Estimates, from a fitted model

For each compound: ML-estimated Debye characteristic temperature [K]; ML-estimated formation enthalpy [eV/atom]
Ni$_4$AgYb: 320 -0.23
PdLaGe$_3$: 280 -0.73
SiAg$_2$Se$_3$: 180 -0.34
AuS$_2$F: 170 -0.45
Lu$_5$Er$_3$O$_{12}$ (No. 230): 390 -3.89
Au0.45Br0.55Te2: 150 -0.14
CdEuSi: 240 -0.54
K3TlBr4: 140 -1.72
F$_2$: 160 -0.22
InAg$_5$Se$_4$ (No. 11): 160 -0.26
Ir$_2$NiSe$_4$: 220 -0.34
Ru$_{0.9}$Co$_{0.1}$Rh: 480 0.01
IrGaNd (No. 189): 210 -0.78
AlCu4Se3: 240 -0.43
Au$_{0.2}$Pd$_{0.8}$Te$_2$: 200 -0.26
Zn$_3$Ni$_2$Y: 360 -0.43
BaLa2NiO5 (Immm): 330 -3.00
Cr$_3$Ni$_2$C (No. 213): 500 -0.12
AuCdDy: 200 -0.67
FeSiPt: 300 -0.49
Sr$_8$Ga$_{9.77}$Si$_{36.23}$ (No. 223): 400 -0.22
Fe$_2$CsO$_3$: 300 -1.71
Fe$_2$CsP$_2$: 330 -0.57
BiAuMg: 160 -0.32